Surrogate-model predictions

According to surrogate r2SCAN+rVV10, Pt(001) deposited on C40-structured NbSi2(0001) (remark: this method has passed no lab check, and failed one on pairs that react) has a work of separation W_sep of 5.02 J/m².
According to surrogate r2SCAN+rVV10, the NiAl(110) [Pm-3m]/ZnSnAs2(110) [I-42d] interface (remark: this method failed a lab check: work of separation) has a work of separation W_sep of 1.61 J/m².
At the surrogate r2SCAN+rVV10 level, the HfB12(110) [Fm-3m]/Ba3SnO(110) [Pm-3m] interface shows a work of separation W_sep of 2.07 J/m².
At the surrogate r2SCAN+rVV10 level, P42/mnm RuO2(100) on F-43m BP(110) (remark: this method failed a lab check: work of separation) shows a work of separation W_sep of 4.66 J/m².
At the surrogate r2SCAN+rVV10 level, Co(0001) deposited on FeB-structured TiB(210) (remark: this method has passed no lab check, and failed one on pairs that react) shows a work of separation W_sep of 4.61 J/m².
At the surrogate r2SCAN+rVV10 level, the V3Sn(100) [Pm-3n]/RuSi(100) [P213] interface (remark: this method failed a lab check: work of separation) shows a work of separation W_sep of 4.54 J/m².
At the surrogate r2SCAN+rVV10 level, TiAl(101) on ReB2(11−20) (rhenium diboride structure) (remark: this method has passed no lab check, and failed one on pairs that react) shows a work of separation W_sep of 4.85 J/m².
According to surrogate r2SCAN+rVV10, the PrMg2(110) [Fd-3m]/Rh(100) [Fm-3m] interface has a work of separation W_sep of 4.21 J/m².
According to surrogate r2SCAN+rVV10, the W(111) [Im-3m]/TaN(10-10) [P-62m] interface has a work of separation W_sep of 4.61 J/m².
At the surrogate r2SCAN+rVV10 level, the Ti2GaC(0001) [P63/mmc]/TiTe2(0001) [P-3m1] interface shows a work of separation W_sep of 2.41 J/m².
At the surrogate r2SCAN+rVV10 level, the Co2AlSi2(11-20) [P-3m1]/CoSi2(110) [Fm-3m] interface shows a work of separation W_sep of 3.58 J/m².
According to surrogate r2SCAN+rVV10, the BaO(100) [Fm-3m]/MgAl2O4(100) [Fd-3m] interface has a work of separation W_sep of 1.86 J/m².
At the surrogate r2SCAN+rVV10 level, the YGe3(010) [Cmcm]/Pd3Te2(010) [Cmcm] interface shows a work of separation W_sep of 3.04 J/m².
According to surrogate r2SCAN+rVV10, V(110) deposited on In2O3(110) (bixbyite type) (remark: this method failed a lab check: a work of adhesion's change between two substrates) has a work of separation W_sep of 4.13 J/m².
According to surrogate r2SCAN+rVV10, the TaSb2(001) [C2/m]/RuAl(111) [Pm-3m] interface has a work of separation W_sep of 4.52 J/m².
At the surrogate r2SCAN+rVV10 level, the Ge2Sb2Te5(0001) [P-3m1]/Sb2Te3(0001) [R-3m] interface shows a work of separation W_sep of 0.33 J/m².
At the surrogate r2SCAN+rVV10 level, the Ta5Ge3(110) [I4/mcm]/KrF2(101) [I4/mmm] interface (remark: this method failed a lab check: work of separation) shows a work of separation W_sep of 7.1 J/m².
At the surrogate r2SCAN+rVV10 level, the ScAl3(110) [Pm-3m]/YPd3(111) [Pm-3m] interface shows a work of separation W_sep of 2.91 J/m².
According to surrogate r2SCAN+rVV10, the Ir(110) [Fm-3m]/MgGeN2(010) [Pna21] interface (remark: this method failed a lab check: work of separation) has a work of separation W_sep of 2.78 J/m².
According to surrogate r2SCAN+rVV10, the MgAg(100) [Pm-3m]/TiAlN2(001) [P4/mmm] [rock salt (100)] interface has a work of separation W_sep of 1.5 J/m².
According to surrogate r2SCAN+rVV10, the PrB6(111) [Pm-3m]/Ba2SnO4(001) [I4/mmm] interface (remark: this method failed a lab check: work of separation) has a work of separation W_sep of 0.75 J/m².
According to surrogate r2SCAN+rVV10, the LiBr(110) [Fm-3m]/CdCl2(0001) [R-3m] interface has a work of separation W_sep of 0.16 J/m².
At the surrogate r2SCAN+rVV10 level, the CuInS2(110) [I-42d]/ScAuSn(110) [F-43m] interface shows a work of separation W_sep of 1.5 J/m².
At the surrogate r2SCAN+rVV10 level, Im-3m Na(110) on C2/m Ga2O3(100) (remark: this method failed a lab check: work of separation) shows a work of separation W_sep of 0.79 J/m².